* rhombohedral molybdenum sulfide selenide (space group #160), S-site F: ML-r2SCAN+rVV10 with HSE06 band edges (remark: further charges may be stable) (0/-) charge transition level above the VBM 1.26 eV
* trigonal Ga4 Ge3 In4 Zr2 (space group #164): ML-r2SCAN incompressibility 68 GPa
* monoclinic Cu1 F3 Li1 (space group #14), (010) surface plane, from the bulk band edges: ML-r2SCAN ionization potential (IP) 6.82 eV
* orthorhombic In1 O1 Ti1 (space group #63): ML-r2SCAN predicted E_gap 0.00 eV
* monoclinic Ga6 Li3 Mg8 Th3 (space group #12): ML-r2SCAN electrical resistivity at 300 K 52 μΩ-cm
* orthorhombic Cr2 Ge1 O4 (space group #62): ML-HSE06 predicted E_gap 3.30 eV
* tetragonal B2 Si1 Zr5 (space group #140): ML-PBEsol electrical resistivity at 300 K 88 μΩ-cm
* tetragonal Nb1 W7 (space group #123): an ML model of the bands' velocities (r2SCAN, with PBEsol's spin-orbit correction) intraband plasma energy at the r2SCAN level 6.12 eV